* Nb3Sc electrode on a-Al2O3, with 4.5 O/nm² at the interface: ML-DFT-r2SCAN (remark: a learned potential made the glass; this method failed a lab check) effective work function 3.67 eV
* crystalline TaAlC2 electrode on a-HfO2, with 2 O/nm² at the interface: ML-DFT-r2SCAN (remark: a learned potential made the glass; this method failed a lab check) effective work function 3.80 eV
* SrTi electrode on a-ZrO2, with 2 O/nm² at the interface: ML-DFT-r2SCAN (remark: a learned potential made the glass; this method failed a lab check) effective work function 3.51 eV
* BeMo electrode on a-ZrO2: ML-DFT-r2SCAN (remark: a learned potential made the glass; this method failed a lab check) effective work function 3.94 eV
* Co3Rh electrode on a-HfSiO4, with 4.5 O/nm² at the interface: ML-DFT-r2SCAN (remark: a learned potential made the glass; this method failed a lab check) effective work function 5.37 eV
* BiMo electrode on a-HfSiO4: ML-DFT-r2SCAN (remark: a learned potential made the glass; this method failed a lab check) effective work function 4.34 eV
* crystalline HfNbN2 electrode on a-Al2O3, with 2 O/nm² at the interface: ML-DFT-r2SCAN (remark: a learned potential made the glass; this method failed a lab check) effective work function 4.12 eV
* Lu3Sr electrode on a-HfO2: ML-DFT-r2SCAN (remark: a learned potential made the glass; this method failed a lab check) effective work function 3.23 eV
* V3Ru electrode on a-Al2O3: ML-DFT-r2SCAN (remark: a learned potential made the glass; this method failed a lab check) effective work function 4.01 eV
* IrTi on amorphous Al2O3 with 4.5 O/nm² between them: ML-DFT-r2SCAN (remark: a learned potential made the glass; this method failed a lab check) effective work function 4.52 eV
* crystalline Zr3W electrode on a-ZrO2: ML-DFT-r2SCAN (remark: a learned potential made the glass; this method failed a lab check) effective work function 3.62 eV
* Os3Ta electrode on a-Al2O3: ML-DFT-r2SCAN (remark: a learned potential made the glass; this method failed a lab check) effective work function 4.34 eV